* calcium hydride (CaH$_{2}$) (Pbcn): ML-r2SCAN distance to the next conduction band 0.1 eV
* C12H12Cl2N2Zn (P21/m): ML-r²SCAN+rVV10 distance to the next conduction band 0.0 eV
* Y2Zn2SbAsO2 (P4mm): ML-r2SCAN distance to the next conduction band 0.3 eV
* C2H3CuO2 (P21/m): ML-r²SCAN+rVV10 distance to the next conduction band 0.1 eV
* ordered I$_{0.5}$Br$_{1.5}$O (P2$_{1}$/c): ML-r²SCAN+rVV10 distance to the next conduction band 0.0 eV
* C$_{10}$H$_{12}$ClMgO$_{2}$ (P$\bar{1}$): ML-r²SCAN+rVV10 distance to the next conduction band 0.2 eV
* sodium cadmium fluoride (Na$_{2}$Cd$_{3}$F$_{8}$) (C2/m): ML-r²SCAN+rVV10 distance to the next conduction band 3.5 eV
* potassium mercury fluoride (KHgF$_{2}$) (Pm): ML-r2SCAN distance to the next conduction band 2.9 eV